La2NiSnS4O2 [No. 31] by ML-r²SCAN+rVV10 and r²SCAN -> mean LO phonon frequency ωLO 37.7 meV
ScAl3In2Mo3O18 [No. 155] by ML-r2SCAN -> mean LO phonon frequency ωLO 68.8 meV
Rb2Sn(BrO3)6 [R-3] by ML-r2SCAN -> mean LO phonon frequency ωLO 35.3 meV
LuSbO4 [C2/c] by ML-r2SCAN -> mean LO phonon frequency ωLO 61.7 meV
LaNbO4 [No. 13] by ML-r2SCAN -> mean LO phonon frequency ωLO 67.4 meV
CuAc5S8 [No. 216] by ML-r2SCAN -> mean LO phonon frequency ωLO 30.8 meV
Sr4SCl6 [No. 186] by ML-r²SCAN+rVV10 and r²SCAN -> mean LO phonon frequency ωLO 28.0 meV
Rb2NbVS4 [P1] by ML-r2SCAN -> mean LO phonon frequency ωLO 20.4 meV